Estimated by a model fitted to DFT

surrogate r2SCAN+rVV10 predicts that P63mc AlN(10-10) on Pm-3m Sr3BiN(110) has an ideal work of separation of 1.3 J m⁻². surrogate r2SCAN+rVV10 gives a film of Pb(100) on RbO(011) (remark: this method failed a lab check: work of separation) an ideal work of separation of 0.37 J m⁻². surrogate r2SCAN+rVV10 predicts that a film of CrB4(001) on Ta3AlC2(0001) has an ideal work of separation of 5.47 J m⁻². surrogate r2SCAN+rVV10 predicts that a Ca(111) coating on TaN(10−10) (tungsten carbide type) (remark: this method has passed no lab check, and failed one on pairs that react) has an ideal work of separation of 2.25 J m⁻². surrogate r2SCAN+rVV10 gives a film of Ca2GeO4(100) on Pr2O2S(0001) an ideal work of separation of 0.93 J m⁻². surrogate r2SCAN+rVV10 gives P6/mmm NbB2(0001) on P63/mcm Y5Si3(0001) an ideal work of separation of 3.47 J m⁻². surrogate r2SCAN+rVV10 gives a film of Pt2Ge(10-10) on Sr3SiO(100) (remark: this method failed a lab check: work of separation) an ideal work of separation of 2.33 J m⁻². surrogate r2SCAN+rVV10 gives a film of Ni3Si(110) on InP(110) (remark: this method failed a lab check: work of separation) an ideal work of separation of 3.19 J m⁻².